Rough figures, taken from calculations and perturbed at random.

If approximate r²SCAN is used for C migration by the vacancy mechanism in TiO2 (P42/mnm, rutile, on O's site, paired with a vacancy of O, charge 0) (remark: The test that the top is a first-order saddle didn't settle), the resulting migration barrier (in all three dimensions) is 1.2 eV.
Here the binding energy (positive if they attract) (Al_Zr(0) + Ga_Hf(+1) → Al_Zr–Ga_Hf(+1)) for the Al-Ga pair (Al_Zr–Ga_Hf) in HfZrO4 (Pc, No. 7, an ordered alloy) (remark: the host may rearrange around Al_Zr–Ga_Hf(+1); the host may rearrange around Ga_Hf(+1)) is given by approximate r²SCAN as 0.7 eV.
Our approximate r2SCAN+rVV10 with HSE06 band edges estimate of the conduction offset (film less substrate) for P-6m2 InSe(0001) on R-3m LiCoO2(10-14) is about -1.7 eV.
We consider the Si-vacancy pair (Si_Y–V_O) in bixbyite Y2O3, for which the approximate HSE06 transition level above valence band (-1/-3) is 5.2 eV.
We consider the N-vacancy pair (N_O–V_O) in A-La2O3 (remark: a level of N_O–v_O may be missing), for which the approximate HSE06 binding energy (positive if they attract) (between neutral defects) is 2.5 eV.
The binding energy (positive if they attract) (between neutral defects) that approximate HSE06 assigns to the Li-vacancy pair (Li_Al–V_N) in w-AlN is 6.1 eV.
